crystal	space group	theory	result
Ca4ScNb3N8	R-3m, no. 166	ML-r2SCAN meta-GGA	color coordinate L* 57.5
MnCr2TeO8	Cmmm, no. 65	ML-r2SCAN+U	energy advantage of parallel spin alignment over the best alternative arrangement -16 meV per magnetic atom
Y4SiP2	P4122, no. 91	ML-r2SCAN+rVV10	volume 23.8 Å^3/atom
Ni3PdGe3Al	R3	ML-r2SCAN meta-GGA	elastic tensor component C44 56.2 GPa
TaNb6Ni	I4/mmm	ML-r2SCAN meta-GGA	imaginary part of the dielectric constant due to interband transitions at 0.5 eV 138
YAg2Al3	P6/mmm	ML-r2SCAN meta-GGA	solar absorptivity of the opaque material 41.2 %
Mg2V9CoSn2Rh3	P4/mmm, no. 123	ML-r2SCAN meta-GGA	color coordinate L* 80.2
NiPt2InSb2	P63/mmc	ML-r2SCAN meta-GGA	resistivity × MFP, worst axis 19.9 ×10⁻¹⁶ Ω m²